None of the values below was calculated or measured; each is a machine-learned estimate of what the named method would yield. Some random noise has been added.

Using ML-estimated HSE06, we find that the binding energy (energy released when two neutral defects form a neutral pair) for Be substituting for Ge in the first coordination shell of the Se-on-O substitution in rutile GeO2 is 3.36 eV.
ML-estimated HSE06 pair binding strength (energy by which the neutral pair lies below its separate neutral constituents) for the defect formed when the V_W defect captures an interstitial Ti atom in WSe2 (P63/mmc): 5.3 eV.
Question: For a film of Ir(111) on In2O3(0001) (corundum structure) with H at 0.54 monolayer coverage at the interface (remark: this method failed a lab check: a work of adhesion's change between two substrates), what is the relaxed interfacial work of separation in ML-estimated r2SCAN+rVV10? Answer: 0.6 J/m2.
The segregation energy per atom (most stable interface position minus a position inside the semiconductor) that ML-estimated r2SCAN assigns to the BaSi6/Si(001) interface with one Cu atom in an interstitial position (remark: an idealized interface) is about -1.16 eV.
For the nearest-neighbour pair of the Ge_Si substitutional defect and a substitutional Be atom in Si (Fd-3m), the ML-estimated HSE06 complex binding energy (sum of the two neutral formation energies minus that of the neutral pair) is about 0.4 eV.
The ML-estimated r2SCAN+rVV10 number for the relaxed interfacial work of separation of Na(110) bonded to SrF2(111) (fluorite structure) with 0.83 ML of O in between (remark: this method failed a lab check: a work of adhesion's change between two substrates) is 0.6 J/m2.
Evaluating the pair stabilization energy (energy saved by combining two neutral defects into a neutral complex) for the first-neighbour pair formed by the Cl_i defect and substitutional Sn in Si with ML-estimated HSE06 gives about -0.86 eV.
Result for a complex of a vacant lattice site and substitutional Pd on the C site at nearest-neighbour separation in diamond, ML-estimated HSE06 level, pair binding energy (neutral charge states, negative if unbound): 9.3 eV.
Turning to an overlayer of Pt(111) on GeO2(110) (rutile structure) with Cr at a dose of 5.6e14 cm^-2 at the buried interface (remark: not checked against measurements), the ML-estimated r2SCAN work of separation (relaxed separated slabs minus the joined interface, per unit area, with the impurity on its preferred side) amounts to 1.4 J/m2.
For W substituting for Ge paired with interstitial Fe at nearest-neighbour distance in germanium (remark: all defects neutral), ML-estimated HSE06 gives the pairwise binding energy as 1.84 eV.
